The ML-estimated bandgap of HfAg2TeO6 is 2.41 electron volts.
Cd3Ga2Ge6O18 has an ML-estimated band gap of 4.46 electronvolts at room temperature.
Exercise 4. Use the fact that the ML-estimated band gap energy of La2Na2GeS6 is 3.27 eV.
ML-estimated energy gap (SbSCl (antimony sulfochloride)): 2.26 electronvolts
If I recall correctly, KSb5Se2.4S5.6 has an ML-estimated band gap energy of 1.32 electronvolts.
material=La2Mn2S2O3, property=ML-estimated band-gap energy, value=1.53 electronvolts
For NdH12I3O6, the room-temperature ML-estimated band gap is 4.02 electronvolts.
The ML-estimated band gap of BaLa2IrO6 has a value of 0.80 electron volts.
The ML-estimated band gap of Sn0.02Ge0.98Se (room temperature) is 2.1 electron-volts.
"Ce(GaS2)3","ML-estimated forbidden gap","1.6 eV"
> what's the room-temperature ML-estimated band gap energy of Nd0.94La0.06AlO3?
5.72 eV
Eu0.25Ca0.75Mg2Bi2 (P-3m1) (RT): ML-estimated bandgap = 0.14 eV
The ML-estimated band gap of Na5Zn2In3Se6S3 is on the order of 2.4 eV.
At room temperature the ML-estimated band gap energy of SnCeCsS3 is approximately 1.7 eV.
The ML-estimated band gap of Y3TiAl3O11 is 3.46 eV (room temperature).
Likewise, Y2ZrSiO7 possesses an ML-estimated band gap E_g of 5.8 electron volts.